Values estimated by a neural network for materials that may not exist:

[ML-r2SCAN+rVV10 with HSE06 band edges] cubic BeS(110)/L-Mg2NF(001) heterointerface: ΔE_v (BeS relative to Mg2NF) = -0.7 eV